Within ML-DFT-r2SCAN, Ti2Cr2FeMo8W9 (space group P3m1) is found to have a colour CIELAB (L*) of 80.7.
Interstitial H in NaMoCO3 (space group P21/c) was studied in ML-DD-RSH-CAM (remark: further charges may be stable), where its transition level below conduction band (0/-1) equals 1.78 eV.